Estimated by a model fitted to DFT

{"formula": "Ti3SiC2 (0001)/Cs (110)", "xc": "ML-estimated r²SCAN+rVV10", "work of interfacial separation [J/m2]": 1.23}
{"formula": "BaF2 (111)/ZnTe (111)A", "xc": "ML-estimated r²SCAN+rVV10", "work of interfacial separation [J/m2]": 0.5}
{"formula": "CoGa3 (100)/RuTe2 (100)", "xc": "ML-estimated r²SCAN+rVV10", "remark": "this method failed a lab check: work of separation", "work of interfacial separation [J/m2]": 1.68}
{"formula": "Zr2Ni (110)/PrB6 (111)", "xc": "ML-estimated r²SCAN+rVV10", "work of interfacial separation [J/m2]": 3.23}